{"formula": "In0.0625Al0.9375As0.0625P0.9375/Zn0.125Mg0.875S0.0625Se0.9375 interface, (001) orientation, at the in-plane lattice constant of In0.5625Al0.4375P", "xc": "ML-HSE06 + SOC", "remark": "this method failed a lab check", "conduction band lineup (Zn0.125Mg0.875S0.0625Se0.9375 measured from In0.0625Al0.9375As0.0625P0.9375) [eV]": 0.47}
{"formula": "Sr3LaMg16Si8", "sg": "P42/mnm", "xc": "ML-r²SCAN", "estimated energy band gap [eV]": 0.00}
{"formula": "Sm3Au3Bi4", "sg": "I-43d", "case": "Mg substitutional on Sm", "xc": "ML-HSE06", "remark": "further charges may be stable; 4f levels left out", "acceptor ionization energy (0/-) [eV]": 0.01}
{"formula": "AlSb/ZnMgTe (56.25% Zn) interface, (110) orientation, at the in-plane lattice constant of GaSb", "xc": "ML-HSE06 + SOC", "remark": "this method failed a lab check", "conduction band lineup (Zn0.5625Mg0.4375Te measured from AlSb) [eV]": 0.15}